Surrogate-model predictions

Within estimated r²SCAN+rVV10, Cmce BaSiN2(010) on R-3c InF3(01-12) is found to have a work of separation of 0.8 J m-2.
Within estimated r²SCAN+rVV10, I41/amd Sn(101) on P63mc ZnO(0001)B (remark: this method failed a lab check: work of separation) is found to have a work of separation of 1.6 J m-2.
Within estimated r²SCAN+rVV10, Pnma IrGe(001) on Fm-3m HoTe(100) is found to have a work of separation of 1.8 J m-2.
zinc(0001)/rutile-type osmium dioxide (110) was studied in estimated r²SCAN+rVV10 (remark: this method has passed no lab check, and failed one on pairs that react), where its work of separation equals 1.5 J m-2.
Within estimated r²SCAN+rVV10, a film of TiRu(100) [Pm-3m] on indium antimonide (110) [F-43m] (remark: this method failed a lab check: work of separation) is found to have a work of separation of 2.6 J m-2.
I4/mmm MoSi2(101) on I41/amd Sn(100) was studied in estimated r²SCAN+rVV10, where its work of separation equals 1.8 J m-2.
Within estimated r²SCAN+rVV10, Ca(001) on GaN(11−20) (wurtzite structure) (remark: this method failed its lab check) is found to have a work of separation of 2 J m-2.
Pm-3n V3Sn(100) on P63/mmc Lu(10-10) was studied in estimated r²SCAN+rVV10, where its work of separation equals 3.2 J m-2.